Approximate values from a learned model for real and hypothetical materials (not simulated directly):

Q: What does ML-r²SCAN+rVV10 with HSE06 band edges give for a thallium self-interstitial in hexagonal TlCaBr₃ (space group #194) (remark: further charges may be stable)?
A: The transition level ε(0/+) measured from the VBM is 3.34 eV.

Q: What does ML-HSE06 give for a substitutional indium impurity at the zinc site in tetragonal Cu₂ZnSnCl₄ (space group #121) (remark: further charges may be stable)?
A: The transition level ε(0/+) measured from the VBM is 0.74 eV.

Task: estimate the ML-r²SCAN with HSE06 band edges result for Al on Be's site in BeZnSn2As4 (space group I-4) (remark: further charges may be stable).
Answer: transition level ε(0/+) measured from the VBM 1.12 eV

Q: What does ML-HSE06 give for a lanthanum self-interstitial in orthorhombic BaLaAuS₃ (space group #63) (remark: further charges may be stable)?
A: The transition level ε(0/+) measured from the VBM is 2.24 eV.

Task: estimate the ML-HSE06 result for F on Se's site in Bi2O2Se (space group C2/c) (remark: further charges may be stable).
Answer: transition level ε(0/+) measured from the VBM 1.62 eV

Q: What does ML-HSE06 give for I on Te's site in Na2Te (space group Fm-3m) (remark: further charges may be stable)?
A: The transition level ε(0/+) measured from the VBM is 2.86 eV.

Task: estimate the ML-HSE06 result for a substitutional fluorine impurity at the selenium site in orthorhombic K₃NbSe₄ (space group #62) (remark: further charges may be stable).
Answer: transition level ε(0/+) measured from the VBM 1.82 eV

Q: What does ML-HSE06 give for antisite sodium on the selenium sublattice in cubic Na₃BiSe₄ (space group #217) (remark: further charges may be stable)?
A: The transition level ε(0/+) measured from the VBM is 1.14 eV.